* Lu$_{2}$O$_{3}$ [Ia-3, cubic], H interstitial, in the growth that favours it most: ML-r2SCAN with HSE06 band edges (remark: further charges may be stable) formation energy (E$_{F}$ = E$_{g}$/2) 1.04 eV